Take the ML-estimated cell parameter c of BCs2Mo3NaO12 (R3c) to be 11.50 ångströms.

It is well established that the ML-estimated c lattice parameter of Al21B20Zn2 (I4/mmm) is 1.493 Å.